ML estimates for known or invented materials

[ML-DFT-r2SCAN] Y2Mg3Pb3(0001) (P6_3/mcm, No. 193): adsorption energy of O by r2SCAN = -2.20 eV
[an ML model of the study of adsorption in HSE06 (starting from r2SCAN's structures)] Ca3NiO4(110) (Ia-3d, No. 230): adsorption energy of HCOO by HSE06 = -1.17 eV